Estimated by a model fitted to DFT

molybdenum disilicide (001) on hexagonal gallium nitride (10-10) by estimated r2SCAN+rVV10 (remark: this method failed a lab check: work of separation) -> work of separation (WoS) 2.79 J/m2
potassium nitrate (11-20) on hafnium disulfide (0001) by estimated r2SCAN+rVV10 -> work of separation (WoS) 0.25 J/m2